According to ML-HSE06, monoclinic Rb2SrCdAs2 (C2/c, #15) has a predicted electronic band gap of 0.92 eV. According to ML-PBE0, triclinic RaCrHf7O16 (P1, #1) has a predicted electronic band gap of 3.74 eV. At the ML-HSE06 level, orthorhombic KCuIrO4 (Imma, #74) shows a predicted electronic band gap of 1.08 eV. According to ML-HSE06, tetragonal LiAlSe2 (P42/m, #84) has a predicted electronic band gap of 3.98 eV. At the ML-HSE06 level, triclinic Ga6Sn3Au6S14O3 (P-1, #2) shows a predicted electronic band gap of 1.80 eV. According to ML-HSE06, trigonal CsTlMgCl6 (P312, #149) has a predicted electronic band gap of 3.75 eV. According to ML-G0W0 with spin-orbit coupling, MnHgInTe3 (I-42d) has a predicted electronic band gap of 0.88 eV. According to ML-HSE06, triclinic Rb4ZnPIrO9 (P-1, #2) has a predicted electronic band gap of 2.06 eV. According to ML-HSE06, tetragonal Sr3Cr2O7 (I4/mmm, #139) has a predicted electronic band gap of 2.01 eV. At the ML-HSE06 level, triclinic Ba4Mg2Fe2TeO12 (P1, #1) shows a predicted electronic band gap of 3.58 eV. According to ML-HSE06, tetragonal Na3Al12O5N9 (P-42m, #111) has a predicted electronic band gap of 0.00 eV. At the ML-HSE06 level, monoclinic Mg2(SO4)S (P21/c, #14) shows a predicted electronic band gap of 5.20 eV.